Task: estimate the ML-r2SCAN+U and HSE06 result for orthorhombic ZnNi2O3 [Immm, no. 71].
Answer: high-frequency relative permittivity 4.76

Task: estimate the ML-r2SCAN with hybrid band edges result for the a-RhSmO3/4H-SiC insulator-semiconductor interface (remark: a learned potential made the glass; this method failed a lab check; 4f levels left out).
Answer: conduction band offset (RhSmO3 relative to 4H-SiC) -0.36 eV

Q: What does ML-r2SCAN+rVV10 give for P4/nmm TaMoN(001) on P42/mnm TiO2(100) (remark: this method failed a lab check)?
A: The interface separation energy is 1.45 J m⁻².

Task: estimate the ML-r2SCAN+rVV10 with HSE06 band edges result for Pnma GeSe(100) on Fm-3m Ar(100).
Answer: ΔEv (GeSe relative to Ar) 5.94 eV